Estimated by a model fitted to DFT

When P4₂/mnm IrO₂(101) grown on P6₃/mmc Cd(101̄0) is calculated with ML-predicted r²SCAN+rVV10, the work of separation W_sep is 1.9 J/m2.